Q: What does ML-r2SCAN+rVV10 give for BaCaHgP₂ in Cmc2₁?
A: The effective mass of a hole (m*$_{h}$) is 0.41 m_0.

Task: estimate the ML-r2SCAN+rVV10 result for C$_{6}$H$_{12}$ClCuNO$_{5}$ in Cc.
Answer: effective mass of a hole (m*$_{h}$) 16.2 m_0

Task: estimate the ML-r²SCAN result for TaMn$_{4}$NbGaFeO$_{12}$ in R3.
Answer: effective mass of a hole (m*$_{h}$) 8.5 m_0

Q: What does ML-r2SCAN+U give for KVO3 in Cm?
A: The effective mass of a hole (m*$_{h}$) is 6.8 m_0.

Task: estimate the ML-r²SCAN result for AgInAs2O7 in C2.
Answer: effective mass of a hole (m*$_{h}$) 4.8 m_0

Task: estimate the ML-r2SCAN+rVV10 result for RbAg$_{2}$YBr$_{6}$ in R3.
Answer: effective mass of a hole (m*$_{h}$) 1.72 m_0

Q: What does ML-r²SCAN give for Tl$_{3}$ScO$_{6}$ in Cmc2$_{1}$?
A: The effective mass of a hole (m*$_{h}$) is 2.67 m_0.

Q: What does ML-r2SCAN+U give for V$_{2}$O$_{3}$Cl in Cmcm?
A: The effective mass of a hole (m*$_{h}$) is 5.1 m_0.

Task: estimate the ML-r2SCAN+U result for Rb$_{2}$CoSn$_{2}$Br$_{6}$F$_{7}$ in Immm.
Answer: effective mass of a hole (m*$_{h}$) 2.33 m_0

Task: estimate the ML-r2SCAN+U result for Re$_{4}$Ni$_{6}$B$_{2}$S$_{6}$O$_{41}$ in Cmc2$_{1}$.
Answer: effective mass of a hole (m*$_{h}$) 19.4 m_0

Q: What does ML-r2SCAN+rVV10 give for MgH$_{5}$C$_{7}$N$_{2}$O$_{3}$ in P2$_{1}$/c?
A: The effective mass of a hole (m*$_{h}$) is 8.5 m_0.

Task: estimate the ML-r²SCAN result for NaBe$_{2}$AlO$_{4}$ in R$\bar{3}$m.
Answer: effective mass of a hole (m*$_{h}$) 1.99 m_0